Rough figures, taken from calculations and perturbed at random

According to approximate HSE06, Ta on the Hf sublattice next to F on the O sublattice in Hf0.5Zr0.5O2 in hafnia's polar orthorhombic form, with Hf and Zr in alternate (001) planes has a depth of the +2/+1 level below the CBM of 0.86 eV. According to approximate HSE06, a Ga_Sb substitution beside Ga substituting for Sb in zinc-blende GaSb in F-43m has a transition level below conduction band (-2/-3) of -0.31 eV. According to approximate HSE06, a complex of substitutional La on the Al site and substitutional Ti on the Al site at nearest-neighbour separation in α-Al2O3 in R-3c has a distance of the -1/-2 level below the conduction band of -0.16 eV. At the approximate HSE06 level, the Be_Si-Ga_Si pair in 4H-SiC shows an energy of the 0/-1 transition below the conduction band bottom of 2.52 eV.